compound & space group & case & theory & remark & (+/0) defect level above the top of the valence band [eV] \\
\hline
CaMnBeP$_{2}$ & P2$_{1}$/c, no. 14 & $\mathrm{Mn_{Ca}}$ & ML-DD-RSH-CAM & further charges may be stable & 0.01 \\
Sr$_{2}$LaNbO$_{6}$ & R3, no. 146 & $\mathrm{F_{O}}$ & ML-r2SCAN with HSE06 band edges & further charges may be stable & 4.32 \\
TbPO4 & I41/amd & S on O's site & ML-DD-RSH-CAM & further charges may be stable; 4f levels left out & 2.53 \\
Na3Ag3W2O6F6 & R-3 & Ni on W's site & ML-r2SCAN with HSE06 band edges & further charges may be stable & 0.76 \\
orthorhombic Sc$_{2}$Mo$_{3}$O$_{12}$ & - & $\mathrm{Zr_{Sc}}$ & ML-r2SCAN with HSE06 band edges & further charges may be stable & 4.21 \\
Sr$_{6}$Y$_{2}$Al$_{4}$O$_{15}$ & C2, no. 5 & $\mathrm{N_{O}}$ & ML-DD-RSH-CAM & further charges may be stable & 2.61 \\
BeHg$_{3}$S$_{4}$ & P$\bar{4}$3m, no. 215 & $\mathrm{H_{i}}$ & ML-HSE06 hybrid DFT & further charges may be stable & 1.40 \\
TlPt$_{2}$Se$_{3}$ & P$\bar{3}$m1, no. 164 & $\mathrm{As_{Se}}$ & ML-DD-RSH-CAM & further charges may be stable & 0.01 \\
CdBe$_{7}$Se$_{8}$ & F$\bar{4}$3m, no. 216 & $\mathrm{Se_{Be}}$ & ML-r2SCAN with HSE06 band edges & further charges may be stable & 0.67 \\
Ca$_{4}$Sc$_{6}$Se$_{15}$ & C2/c, no. 15 & $\mathrm{V_{Se}}$ & ML-r2SCAN with HSE06 band edges & further charges may be stable & 0.48 \\
Ca2TiO4 & Pnma & Cr on Ti's site & ML-DD-RSH-CAM & further charges may be stable & 2.99 \\
Cs$_{5}$V$_{2}$S$_{4}$Cl$_{9}$ & Immm, no. 71 & $\mathrm{Vac_{Cl}}$ & ML-HSE06 hybrid DFT & further charges may be stable & 0.83 \\
NaInSe$_{2}$ & I$\bar{4}$2d, no. 122 & $\mathrm{In_{Se}}$ & ML-HSE06 hybrid DFT & further charges may be stable & 1.66 \\
Al$_{4}$Ag$_{2}$Te$_{8}$OsRu & P2$_{1}$/c, no. 14 & $\mathrm{Te_{i}}$ & ML-HSE06 hybrid DFT & further charges may be stable & 0.39 \\
SrScGa$_{3}$O$_{7}$ & Cmm2, no. 35 & $\mathrm{V_{O}}$ & ML-r2SCAN with HSE06 band edges & further charges may be stable & 2.72 \\
Cd$_{3}$BeTe$_{4}$ & P$\bar{4}$3m, no. 215 & $\mathrm{La_{Cd}}$ & ML-HSE06 hybrid DFT & further charges may be stable & 1.96 \\